Estimates, from a fitted model

For each compound: ML-estimated highest phonon frequency [cm⁻¹]; ML-estimated volume per atom V₀ [Å³]; ML-estimated formation enthalpy [eV/at.]; ML-estimated bulk modulus [GPa]
SrCoPO, 566 16.43 -1.77 94
Na0.94Ti0.55Ni0.45O2, 686 10.87 -2.38 114
Li2Cd3Fe6Te3O19, 780 12.71 -1.55 91
RbCdC0.85N0.15O3F, 1606 15.27 -1.85 57
NaZn4(BN2)3, 1645 11.80 -0.59 97
Sr2NiSeO6, 780 11.95 -2.12 133
Y2Mn4CoTe3S6, 326 22.0 -1.19 50
KCrGe2O6, 901 12.88 -2.12 89
Sr(HSe)2, 2685 22.4 -0.96 20.1
GaMo2Se4, 329 21.1 -0.70 68
Rb2PtI4, 182 44.7 -1.08 10.2
Fe1.63Ni0.37SiO4, 971 10.65 -2.19 144
SbW3, 233 16.63 0.24 233
Ba2NiSeO6 (R-3m), 793 13.72 -2.08 93
AlCLa3, 340 28.0 -0.39 57
Na5TbB2Sb10O22, 1011 15.62 -1.90 38.8
Au2C4N4Sr, 2369 18.80 0.06 21.6
Ga0.95Al0.05CoO2, 650 10.31 -1.73 192
LuSbS4, 390 23.1 -1.04 45.7
Cs2LiCaAlH8, 1405 15.57 -0.43 23.3
Tm5Fe3O12, 687 12.60 -3.11 159
SrAsF7, 721 13.39 -2.95 38.7
Nb3.3Si0.7, 348 17.15 -0.30 183
Zr2CuGa4, 267 16.89 -0.58 115